Q: What does ML-r2SCAN+rVV10 with HSE06 band edges give for the interface between Pt(001) and YTaO$_{4}$(−111) (M′-fergusonite structure)?
A: The electron barrier is 2.6 eV.

Task: estimate the ML-DFT-r2SCAN result for amorphous Ge65Sc35 oxide (remark: a learned potential made the glass).
Answer: formation energy -2.6 eV/atom

Task: estimate the ML-r2SCAN on a learned potential's paths result for silicon hopping between interstitial positions in BiCHf$_{3}$Sc$_{3}$Si$_{8}$ (space group Fmmm, orthorhombic) (path: the easiest).
Answer: migration barrier 0.6 eV

Task: estimate the ML-DFT-r2SCAN result for a largely disordered Ga$_{3}$Sr electrode on a-SiO$_{2}$ (remark: a learned potential made the glass; this method failed a lab check).
Answer: effective work function 3.1 eV

Q: What does ML-DFT-r2SCAN give for C22H28N2O6 (space group P-1)?
A: The hole mass is 10 m_e.

Q: What does ML-DFT-r2SCAN give for a neutral vacant polonium site (Va$_{\mathrm{Po}}$) in PoSe$_{4}$Zn$_{5}$ (space group R3m, rhombohedral) (Po-rich growth conditions)?
A: The defect formation energy is 1.2 eV.

Task: estimate the ML-r2SCAN on a learned potential's paths result for silicon hopping between interstitial positions in Si$_{3}$Y$_{2}$Zn (space group P6$_{3}$/mmc, hexagonal) (path: the easiest).
Answer: migration barrier 0.7 eV

Q: What does ML-r2SCAN+rVV10 give for the interface between Ir(001) and Al-terminated Ti$_{3}$AlC$_{2}$(0001) (312 MAX structure) (remark: this method failed a lab check)?
A: The work of separation is 5.4 J/m².

Q: What does ML-r2SCAN+rVV10 give for InTe$_{2}$Ti (space group P-3m1, trigonal)?
A: The estimated band gap is 0.0 eV.

Task: estimate the ML-DFT-HSE06 result for the (11-20) facet of As$_{2}$Te$_{3}$ (space group P-3c1, trigonal) (from the bulk band edges).
Answer: ionization potential 5.0 eV

Task: estimate the ML-r2SCAN+rVV10 result for O$_{3}$Se$_{2}$SiTi$_{3}$ (space group Cm, monoclinic).
Answer: mean linear thermal expansion at 300 K 9 ppm/K

Task: estimate the ML-DFT-r2SCAN result for the (001) surface of BeSn2Ge6O15 (space group Cm) (from the bulk band edges).
Answer: ionization potential 6.4 eV

Task: estimate the ML-r2SCAN+rVV10 with HSE06 band edges result for a face-centered cubic Au(111)/rhombohedral MgTiO$_{3}$(0001) Schottky contact (remark: this method failed a lab check).
Answer: electron barrier 2.8 eV

Q: What does ML-r2SCAN, quasi-harmonic to first order give for Br$_{2}$O$_{13}$Ti$_{2}$V$_{5}$ (space group P1, triclinic)?
A: The mean linear thermal expansion at 300 K by r2SCAN is 8 10⁻⁶/K.

Q: What does ML-r2SCAN+rVV10 with HSE06 band edges give for Fm-3m Co2MnSi(110) on Pnma SrHfO3(001) (remark: this method failed a lab check)?
A: The electron barrier is 1.9 eV.

Q: What does ML-DFT-HSE06 give for FeGa2Se4 (space group I-4)?
A: The electronic permittivity is 6.3.